Surrogate-model predictions

Compound & System & Method & Remark & Result \\
\hline
4H-SiC & nearest-neighbor pair of an extra, interstitial F atom and a Be_i interstitial & ML-HSE06 & shallow levels aren't counted & E(+1/-1) − E_VBM 2.63 eV \\
theta-Al2O3 & nearest-neighbour pair of the N_O substitutional defect and an interstitial Na atom & surrogate HSE06 & shallow levels aren't counted & ε(+2/+1) referenced to the valence band edge 0.71 eV \\